Predictions of a model fitted to DFT for materials that may not exist

We ran ML-r²SCAN+rVV10 on Ti(0001)/Sr-terminated SrHfO₃(101) (orthorhombic perovskite structure) (remark: this method failed a lab check) and found that its contact angle is 106 degrees.